BaSnO$_3$ (110) covered by Ba$_3$P$_{14}$ (010); ML-r2SCAN+rVV10 with HSE06 band edges; valence offset (film less substrate) 2.12 eV
SrMgS2 (P4/mmm), (110) surface; ML-r2SCAN; ionization potential 4.71 eV